Surrogate-model predictions

[estimated r2SCAN+rVV10] hexagonal Ti(10-10)/tetragonal Ta₅Si₃(211) stack: work of separation W_sep = 4.51 J/m²
[estimated r2SCAN+rVV10] Ag(111) in contact with YSi(111) (CrB type) (remark: this method has passed no lab check, and failed one on pairs that react): work of separation W_sep = 1.73 J/m²
[estimated r2SCAN+rVV10] hexagonal Ti(10-10)/α-CaF₂(110) stack (remark: this method failed a lab check: work of separation): work of separation W_sep = 1.18 J/m²
[estimated r2SCAN+rVV10] hexagonal CaAgAs(0001)/rhombohedral BaGeF₆(11-20) stack: work of separation W_sep = 0.77 J/m²